Machine-learning estimates, not calculations

{"compound": "YCu5(0001) [P6/mmm] covered by Cu2SnTe3(010) [Imm2]", "method": "estimated r2SCAN+rVV10", "work of separation [J/m²]": 1.7}